According to ML-r2SCAN with HSE06 band edges, Cr3Si on F-terminated diamond(001) (remark: this method failed a lab check) has an n-SBH of 1.09 eV.